These calculated values have been blurred a little, so none is exact

{"compound": "LAO (LaAlO₃)", "space_group": "R-3c", "system": "interstitial chlorine diffusion, rhombohedral, 1- charge state", "method": "approximate r2SCAN meta-GGA", "remark": "The lowest form's or the saddle's largest moves, in the smaller cell and then in HSE06, add up to over 0.8 Å, so HSE06's value is less sure", "three-dimensional migration energy [eV]": 0.91}
{"compound": "elemental silver (Ag)", "system": "Va_Ag-mediated In_Ag diffusion", "method": "approximate r2SCAN meta-GGA", "three-dimensional migration energy [eV]": 0.48}
{"compound": "hexagonal La2O3", "space_group": "P-3m1", "system": "vacancy of La next to a vacancy of O", "method": "approximate HSE06 hybrid DFT", "remark": "the host may rearrange around v_La–v_O(+2); a lower state of v_La–v_O(+2) may be missing; the host may rearrange around v_La–v_O(+1)", "(2+/1+) charge transition level above the VBM [eV]": 0.81}
{"compound": "germanium (Ge)", "system": "interstitial lithium atom paired with carbon at a substitutional site", "method": "approximate HSE06 hybrid DFT", "binding energy (positive = bound) for neutral defects [eV]": -0.3}